| Formula | Theory | Remark | Valence band offset ΔE$_{v}$ (positive if lower in RbTmS$_{2}$) [eV] |
|---|---|---|---|
| P63mc CdS(10-10) on R-3m RbTmS2(10-14), fit 4 | ML-r2SCAN+rVV10 with HSE06 band edges | 4f levels left out | -0.13 |